Estimates for ideal, clean interfaces

Q: What does estimated r2SCAN+rVV10 give for a film of α-Ti2Se(010) on trigonal lanthanum oxide (0001) (remark: this method failed a lab check: work of separation)?
A: The work of separation is 1.91 J/m2.

Task: estimate the estimated r2SCAN+rVV10 result for a film of hexagonal tantalum disilicide (10-10) on trigonal silicon ditelluride (10-10).
Answer: work of separation 2.1 J/m2